Values estimated by a neural network (not first-principles results).

formula, space group, case, functional, remark, result
hexagonal Sn3Pt, #185, -, ML-r2SCAN, -, interband part of Im ε(ω) at a photon energy of 2 eV 30
Ca2Sc4As3O2, I4/mmm, -, ML-r2SCAN+rVV10, -, unscreened Drude plasma energy 2.5 eV
Dy4Lu6Pb20O35, C2, -, ML-HSE06, 4f levels left out, estimated band gap including spin-orbit coupling 2.5 eV
CoPt2HfS5, Imm2, -, ML-r2SCAN+U, -, energetic preference for ferromagnetism over the lowest-lying alternative ordering -12 meV per magnetic atom
orthorhombic CaThMg6, #38, -, ML-r2SCAN, "probably metallic, and in good metals electrons carry most of the heat", amorphous limit of the lattice thermal conductivity 0.55 W/(m K)
tetragonal SrAl2Te4, #121, at 300 K, ML-r2SCAN+rVV10, -, frequency at 50% cumulative lattice thermal conductivity 43 cm⁻¹
orthorhombic Pd8AlSb2, #71, -, ML-r2SCAN, -, solar absorptivity of the opaque material 37 %
orthorhombic Rb2CaPbSb2, #72, at 300 K, ML-r2SCAN+rVV10, -, frequency at 90% cumulative lattice thermal conductivity 82 cm⁻¹